SrNiGa2 (space group R32, #155) | ML-r2SCAN | average imaginary part of the interband relative permittivity (800–2500 nm) 32
Sr2YbNbO6 (space group Fm-3m, #225) | ML-r2SCAN | formation energy per atom including spin-orbit coupling -3.3 eV atom⁻¹
Au2Ba3Cu2Sb2S10 (space group C2/m, #12) | ML-HSE06 | estimated SOC-corrected minimum direct gap 2.0 eV
ZrIrCu (space group Cmcm, #63) | ML-r2SCAN | visible light transmittance of a 10 nm film 24 %